All results below come from a machine-learned surrogate that estimates what the named method would give; none is a calculation or measurement. Some random noise has been added.

Within the estimated HSE06 hybrid DFT approximation, the association energy (neutral pair from neutral constituents, isolated defects minus complex) for Zn at an interstitial site neighboring Zr at an interstitial site in zincblende Si0.5Ge0.5 (chemically ordered alloy) takes the value 1.35 eV.
System: a single O interstitial at an interface site in the erbium/SiGe (100) stack (remark: an idealized interface); functional: estimated r2SCAN meta-GGA; segregation energy (minimum dopant energy over interface sites minus its energy within the semiconductor): -3.39 eV.
Our estimated HSE06 hybrid DFT estimate of the binding energy (positive if they attract) (between neutral defects) for the C–H complex (C_i–H_i) in h-BN is 5.1 eV.
For reference, the estimated r2SCAN meta-GGA interface segregation energy (referenced to the dopant inside the semiconductor, negative if the best interface site attracts it) for the Hf interstitial at the junction of pentaniobium trisilicide (relaxed from COD 1528784) and germanium (111) (remark: an idealized interface) is about -2.75 eV.
The entry for H on O's site next to interstitial vanadium in hexagonal La2O3 (P-3m1) records the estimated HSE06 hybrid DFT pairing energy for neutral pair from neutral constituents (> 0 is attractive) as 2.35 eV.
Checked the estimated r2SCAN meta-GGA dopant segregation energy (positive if the dopant prefers the semiconductor interior to every interface site) for Ga substituting for Si in the interfacial region of amorphous Al0.6Si0.4O1.7/silicon (100) (remark: an idealized interface; a learned potential made the glass) and got about 0.3 eV.
According to estimated r2SCAN+rVV10, the separation energy per unit area (after relaxation, impurity kept on the side that minimizes the energy) for the platinum (111)/alumina (0001) (corundum structure) junction incorporating 12.8 atoms of Cl per square nanometre (remark: this method failed a lab check: a work of adhesion's change between two substrates) equals about 0.9 J/m2.
Going by estimated HSE06 hybrid DFT, the binding energy E_b (positive if bound) for neutral defects for B_i–Mn_i in zircon-type ZrSiO4 should be about 0.98 eV.
In estimated HSE06 hybrid DFT, the binding energy E_b for neutral defects (isolated defects minus complex) associated with the Al(i)–Na(i) complex in zinc-blende Si0.5Ge0.5 (modeled as an ordered alloy) is about 0.8 eV.
